Machine-learning estimates, not calculations

## SiC in F-43m, cubic, migration of the Ta interstitial, 3C, charge state +2
ML-HSE06 results
migration barrier: 2.01 eV

## HfO2 in Pca21, orthorhombic, migration of the B interstitial, polar orthorhombic, charge state +1
estimated r²SCAN results
migration barrier: 1.16 eV

## GaP, migration of the B interstitial, charge state 0
ML-r²SCAN results
migration barrier: 0.91 eV

## ZnO, vacancy-mediated Fe diffusion on the Zn sublattice, charge state +1
ML-r²SCAN results
migration barrier: 1.47 eV

## YOF in R-3m, rhombohedral, migration of the Mn interstitial, rhombohedral, charge state +1
ML-estimated HSE06 results
migration barrier: 1.98 eV

## Y3Al5O12 in Ia-3d, cubic, migration of the Ca interstitial, garnet, charge state +2
ML-estimated r²SCAN results
migration barrier: 0.88 eV

## ZnSe, migration of the As interstitial, charge state +3
surrogate r²SCAN results
migration barrier: 1.06 eV

## Al2O3 in C2/m, monoclinic, vacancy-mediated P diffusion on the O sublattice, θ-phase, charge state +1
ML-r²SCAN results
migration barrier: 2.81 eV

## TiN, vacancy-mediated Y diffusion on the N sublattice
ML-r²SCAN results
migration barrier: 3.69 eV

## ZnS in F-43m, cubic, migration of the Sc interstitial, zinc-blende, charge state +3
surrogate r²SCAN results
migration barrier: 1.5 eV

## Ag in Fm-3m, Cd migration by the vacancy mechanism, fcc, on Ag's site, paired with a vacancy of Ag
ML-estimated r²SCAN results
migration barrier: 0.68 eV

## CaF2 in Fm-3m, cubic, migration of the Ge interstitial, fluorite-type, charge state +4
estimated HSE06 results
migration barrier: 2.64 eV

## ZrO2 in P21/c, monoclinic, migration of the vanadium interstitial, monoclinic, charge state +4
surrogate r²SCAN results
migration barrier: 2.2 eV

## LaAlO3 in R-3c, rhombohedral, migration of the vanadium interstitial, rhombohedral, charge state +3
surrogate r²SCAN results
migration barrier: 1.88 eV

## AlN, vacancy-mediated Cl diffusion on the N sublattice, charge state +1
ML-predicted HSE06 results
migration barrier: 4.96 eV

## BN in F-43m, cubic, migration of the Cr interstitial, zinc-blende, charge state +2
ML-predicted r²SCAN results
migration barrier: 2.4 eV

## ZnTe, migration of the Si interstitial, charge state +2
estimated HSE06 results
migration barrier: 0.79 eV

## Sc2O3 in Ia-3, cubic, migration of the Cl interstitial, bixbyite, charge state +3
ML-predicted r²SCAN results
migration barrier: 1.97 eV

## WSe2 in P63/mmc, hexagonal, migration of the F interstitial, bulk 2H, charge state +1
ML-predicted r²SCAN results
migration barrier: 1.35 eV

## BeO in P63mc, hexagonal, vacancy-mediated I diffusion on the O sublattice, wurtzite, charge state +3
ML-r²SCAN results
migration barrier: 3.76 eV

## HfSiO4 in I41/amd, tetragonal, migration of the Mo interstitial, zircon-type, charge state 0
surrogate HSE06 results
migration barrier: 0.97 eV

## AlAs, vacancy-mediated Sr diffusion on the Al sublattice, charge state -4
ML-r²SCAN results
migration barrier: 2.34 eV

## InP, migration of the Ti interstitial, charge state +1
ML-estimated r²SCAN results
migration barrier: 1.32 eV

## C in Fd-3m, cubic, migration of the I interstitial, diamond-cubic, charge state -1
estimated r²SCAN results
migration barrier: 5.82 eV

## SiO2 in P3221, trigonal, migration of the Br interstitial, α-quartz, charge state +1
surrogate r²SCAN results
migration barrier: 0.52 eV

## InGaZnO4 in P2/m, monoclinic, migration of the P interstitial, ordered crystalline, charge state +3
ML-r²SCAN results
migration barrier: 1.69 eV

## CdTe, migration of the Au interstitial, charge state +1
ML-predicted r²SCAN results
migration barrier: 0.46 eV

## BAs in F-43m, Se migration by the interstitial mechanism, zinc-blende, charge +1
surrogate r²SCAN results
migration barrier: 1.73 eV

## LiTaO3 in R3c, rhombohedral, vacancy-mediated I diffusion on the O sublattice, rhombohedral, charge state +1
estimated HSE06 results
migration barrier: 3.43 eV

## Si in Fd-3m, Cr migration by the interstitial mechanism, diamond-cubic, charge +1
surrogate r²SCAN results
migration barrier: 0.75 eV

## In2O3 in Ia-3, Ru migration by the interstitial mechanism, bixbyite, charge 0
ML-predicted r²SCAN results
migration barrier: 1.62 eV

## MgO, migration of the Te interstitial, charge state 0
ML-r²SCAN results
migration barrier: 0.98 eV